Predictions of a model fitted to DFT for materials that may not exist (not first-principles results):

Fe3CuIr4Au6O2 (space group R32); ML-r²SCAN; heat of formation -0.1 eV per atom
YAsO4 (space group I41/a); ML-r²SCAN; static dielectric constant 12
R-3c IrF$_3$ (0001) on top of I4$_1$/a BaAu$_2$O$_4$ (100); ML-r2SCAN+rVV10 (remark: this method failed a lab check); ideal work of separation 2.7 J/m2
TiNaS$_4$ (space group P2$_1$/c), (102) face, from the bulk band edges; ML-HSE06; valence band maximum below the vacuum level 5.5 eV
AsO$_3$H (space group P2$_1$/m); ML-r2SCAN+rVV10; estimated band gap 3.6 eV
Ti$_4$SC$_2$Sb (space group P-6m2); ML-r²SCAN; plasma frequency ω$_p$ 4.0 eV
NiHfB$_2$O$_6$ (space group R-3), temp. 300 K; ML-r2SCAN+rVV10; phonon thermal conductivity of the isotopically pure crystal 11 W/mK
amorphous Er0.6Al0.4O1.5 on monolayer MoTe2; ML-r2SCAN with hybrid band edges (remark: a learned potential made the glass; this method failed a lab check; 4f levels left out); electron barrier height 2.5 eV
GaMo$_{24}$Si$_7$ (space group P4$_2$/nnm), (111) face; ML-r²SCAN; work function 4.3 eV
W$_2$CsO$_6$ (space group Fd-3m); ML-r²SCAN; room-temperature resistivity 69 μΩ cm
R-3c GaBO3(10-11) on I4/mcm SrS2(001); ML-r2SCAN+rVV10 with HSE06 band edges; valence band lineup (GaBO$_3$ measured from SrS$_2$) -3.5 eV
YTa3S6 (space group P63/mcm), (0001) surface, from the bulk band edges; ML-r²SCAN; valence band maximum below the vacuum level 2.2 eV
NpFr$_3$F$_7$ (space group Cc), temp. 300 K; ML-r²SCAN; phonon thermal conductivity of the isotopically pure crystal 0.6 W/mK
Nb$_{12}$N$_{13}$ (space group C2/m); ML-r²SCAN; shear modulus μ 175 GPa
TiN on In2AsP(001); ML-r²SCAN; interface energy E$_{int}$ 1.6 J/m2
Hg$_2$SiSe$_3$ (space group C2); ML-r²SCAN; estimated band gap 1.6 eV